crystalline NbYC2 on amorphous ZrO2 / ML-r²SCAN (remark: a learned potential made the glass) / unrelaxed work of separation 2.98 J/m2